Values estimated by a neural network for materials that may not exist (not calculations):

ML-r²SCAN run on amorphous Mg58Se42 oxide (remark: a learned potential made the glass) finished: predicted E_gap (incl. tail states) = 3.41 eV
ML-r2SCAN+D3 run on amorphous Ge24As26Te36S14 (remark: a learned potential made the glass) finished: predicted band gap (tail states excluded) = 1.14 eV
ML-r²SCAN run on La2O3-MgO glass (48.1 mol% La2O3, balance MgO) (remark: a learned potential made the glass) finished: predicted E_gap (incl. tail states) = 3.64 eV
ML-HSE06 run on amorphous Si82Ti9Al9 oxynitride with 27% N (remark: a learned potential made the glass) finished: predicted E_gap (incl. tail states) = 3.32 eV
ML-r²SCAN run on MgO/Y2O3-doped SiO2 glass (8.5 mol% MgO and 6.4 mol% Y2O3) (remark: a learned potential made the glass) finished: predicted E_gap (incl. tail states) = 4.74 eV
ML-r²SCAN run on Al2O3/TiO2-doped SiO2 glass (19 mol% Al2O3 and 3.6 mol% TiO2) (remark: a learned potential made the glass) finished: predicted E_gap (incl. tail states) = 3.61 eV
ML-HSE06 run on Al2O3-doped GeO2 glass (4.7 mol% Al2O3) (remark: a learned potential made the glass) finished: predicted E_gap (incl. tail states) = 4.80 eV
ML-HSE06 run on Al2O3-SiO2-Y2O3 glass (40.2 mol% Al2O3 and 17.3 mol% Y2O3, balance SiO2) (remark: a learned potential made the glass) finished: predicted E_gap (incl. tail states) = 5.54 eV
ML-r2SCAN+D3 run on Se38S37Ga25 glass (remark: a learned potential made the glass) finished: predicted band gap (tail states excluded) = 1.42 eV
ML-HSE06 run on amorphous La41As37Ti13Al9 oxide (remark: a learned potential made the glass) finished: predicted E_gap (incl. tail states) = 4.90 eV
ML-HSE06 run on Y0.52Si0.33Sc0.15O1.54N0.08 glass (remark: a learned potential made the glass) finished: predicted E_gap (incl. tail states) = 4.95 eV
ML-HSE06 run on Sb32Ge28Se26Te14 glass (remark: a learned potential made the glass) finished: predicted band gap (tail states excluded) = 1.35 eV
ML-r²SCAN run on Al2O3-Ta2O5-La2O3-SiO2 glass (28.4 mol% Ta2O5, 16.5 mol% SiO2 and 14.7 mol% La2O3, balance Al2O3) (remark: a learned potential made the glass) finished: predicted E_gap (incl. tail states) = 4.00 eV
ML-r²SCAN run on TiO2/Y2O3-doped SiO2 glass (10.4 mol% TiO2 and 3.6 mol% Y2O3) (remark: a learned potential made the glass) finished: predicted E_gap (incl. tail states) = 3.69 eV
ML-r²SCAN run on amorphous Ga oxynitride with 11% N (remark: a learned potential made the glass) finished: predicted E_gap (incl. tail states) = 2.70 eV
ML-r2SCAN+D3 run on Se39As38Si15S8 glass (remark: a learned potential made the glass) finished: predicted band gap (tail states excluded) = 1.85 eV
ML-HSE06 run on Te29Ge23Sb23Si14Se11 glass (remark: a learned potential made the glass) finished: predicted band gap (tail states excluded) = 1.40 eV
ML-HSE06 run on Se54Ge40Ga6 glass (remark: a learned potential made the glass) finished: predicted band gap (tail states excluded) = 1.99 eV
ML-r²SCAN run on CaO-doped SiO2 glass (22 mol% CaO) (remark: a learned potential made the glass) finished: predicted E_gap (incl. tail states) = 4.46 eV
ML-r²SCAN run on amorphous Se70Mg30 oxynitride with 32% N (remark: a learned potential made the glass) finished: predicted E_gap (incl. tail states) = 2.42 eV
ML-HSE06 run on amorphous Ti50Ta33Sb17 oxide (remark: a learned potential made the glass) finished: predicted E_gap (incl. tail states) = 4.07 eV
ML-HSE06 run on amorphous Sb20Ga6Ge7Se67 (remark: a learned potential made the glass) finished: predicted band gap (tail states excluded) = 1.88 eV
ML-HSE06 run on As78Si11Ge11 glass (remark: a learned potential made the glass) finished: predicted band gap (tail states excluded) = 1.78 eV
ML-HSE06 run on Se65As27S8 glass (remark: a learned potential made the glass) finished: predicted band gap (tail states excluded) = 2.20 eV